Estimated by a model fitted to DFT

[ML-estimated HSE06] hexagonal La2O3, substitutional C on the La site with substitutional Ca on the La site as its nearest neighbour: defect-pair binding energy for C_La(+1) + Ca_La(-1) → C_La–Ca_La(0) = 0.42 eV
[ML-estimated HSE06] 2H-WS2 (P63/mmc), C_S-Si_S pair: binding energy associated with C_S(-1) + Si_S(-1) → C_S–Si_S(-2) = 0.43 eV